A fitted model's guesses (not simulated directly):

Rh in Fm-3m, dilute-limit Sn incorporation | ML-r2SCAN | solution energy relative to the elemental solute: -0.70 eV
Mo in Im-3m, dilute Ta solute | ML-r2SCAN | solution energy relative to the elemental solute: -0.67 eV
face-centered cubic Pt, dilute-limit Hf incorporation | ML-r2SCAN | solution energy relative to the elemental solute: -4.50 eV
Mn in I-43m, dilute Sc solute | ML-r2SCAN | solution energy relative to the elemental solute: -0.26 eV
Nb in Im-3m, dilute-limit Pd incorporation | ML-r2SCAN | solution energy relative to the elemental solute: -0.89 eV
α-W, dilute-limit Rh incorporation | ML-r2SCAN | solution energy relative to the elemental solute: 0.97 eV
Ni in P4_132, dilute-limit Mg incorporation | ML-r2SCAN | solution energy relative to the elemental solute: -0.05 eV